These calculated values have been blurred a little, so none is exact.

Note that the approximate PBE0 transition level above valence band (+3/+2) for the V_Ga-Sn_In complex in indium gallium zinc oxide InGaZnO4 (P2/m, compositionally ordered alloy) (remark: Sn_In–v_Ga(+3) can rearrange into a lower defect; the host may rearrange around Sn_In–v_Ga(+3); Sn_In–v_Ga(+2) can rearrange into a lower defect; the host may rearrange around Sn_In–v_Ga(+2)) is about 0.72 eV.
Within approximate DFT-HSE06, the transition level above valence band (-2/-4) for the Mg_Hf-C_O complex in hafnium oxide HfO2 (Pca21) (remark: C_O–Mg_Hf(-2) has rearranged away from the named sites; the host may rearrange around C_O–Mg_Hf(-2)) comes to 4.3 eV.
Turning to the V_O-W_Hf complex in hafnium zirconium oxide HfZrO4 (Pc, compositionally ordered alloy), the approximate DFT-r2SCAN transition level above valence band (+2/+1) amounts to about 3.03 eV.
If you need the transition level above valence band (+3/+2) for Al on Y's site next to N on O's site in cubic Y2O3 (Ia-3), approximate DFT-r2SCAN gives about 0.89 eV.
For the transition level above valence band (+3/+2) of the V_O-Nb_Hf complex in monoclinic HfO2 (P21/c), approximate DFT-r2SCAN yields 2.14 eV.
Modelling the Ta_Hf-Sr_Hf complex in o-HfO2 (Pca21) (remark: the host may rearrange around Sr_Hf–Ta_Hf(+1)) with approximate PBE0, one finds that the transition level above valence band (+1/-1) is about 1.4 eV.
In the approximate PBE0 description of Ge on La's site next to a vacancy of O in hexagonal La2O3 (P-3m1), the transition level above valence band (+1/-1) is about 4.22 eV.
If approximate PBE0 is used for the P_Si-B_Si complex in hafnon (HfSiO4), the resulting transition level above valence band (+1/0) is 1.32 eV.
We consider Al on Hf's site next to Ta on Hf's site in monoclinic HfO2 (P21/c), for which the approximate DFT-r2SCAN transition level above valence band (+1/0) is 0.58 eV.
The value we adopt for the approximate PBE0 transition level above valence band (-1/-3) of the Y_Hf-Ba_Hf complex in m-HfO2 (remark: Ba_Hf–Y_Hf(-1) has rearranged away from the named sites; the host may rearrange around Ba_Hf–Y_Hf(-1)) is about 2.42 eV.
What does approximate DFT-HSE06 give for the transition level above valence band (0/-2) of the Si_Al-S_N complex in wurtzite AlN (remark: at or just beyond a band edge in HSE06)? 5.76 eV.
Here the transition level above valence band (+1/-3) for the V_La-N_O complex in rhombohedral AlLaO3 (R-3c) is given by approximate DFT-r2SCAN as about 0.28 eV.
As for the O_N-C_N complex in hexagonal BN (remark: at or just beyond a band edge in HSE06), the transition level above valence band (0/-1) with approximate DFT-r2SCAN comes out at 5.18 eV.
Next is F on O's site next to a vacancy of In in bixbyite In2O3 (Ia-3) (remark: the host may rearrange around F_O–v_In(+1)), where approximate DFT-HSE06 puts the transition level above valence band (+1/-2) at 1.9 eV.
Turning to the Nb_Zr-C_O complex in monoclinic ZrO2 (P21/c), the approximate PBE0 transition level above valence band (+3/-1) amounts to 3.4 eV.
Entry for the S_C-Ge_C complex in cubic diamond (C): approximate DFT-HSE06 transition level above valence band (+1/0) = about 3.21 eV.
